Properties predicted by machine learning for possibly hypothetical materials:

When amorphous As36Se28S36 is calculated with ML-r2SCAN+rVV10 (remark: a learned potential made the glass), the Young's modulus is 14.1 GPa. We ran ML-r2SCAN+rVV10 on amorphous Si27.8Ba3.2La3.2K1.4O64.3 (remark: a learned potential made the glass) and found that its Young's modulus is 58 GPa. When amorphous Te53Nb40Ta7 oxide is calculated with ML-r2SCAN+rVV10 (remark: a learned potential made the glass), the Young's modulus is 58 GPa. We ran ML-r2SCAN+rVV10 on amorphous lanthanum-gallium-tellurium-sulfur (31 at.% La, 12 at.% Ga, 53 at.% Te and 4 at.% S) (remark: a learned potential made the glass) and found that its Young's modulus is 36.9 GPa.